orthorhombic PbC4N6 (Pnma) | ML-r2SCAN+SOC | spin-splitting coefficient α_CB 0.0000 eV Å
CaSc2O4(100) (Pnma)/Ga2O3(100) (C2/m) heterostructure | ML-r2SCAN+rVV10 with HSE06 band edges | conduction band offset E_c(CaSc2O4) − E_c(Ga2O3) 2.23 eV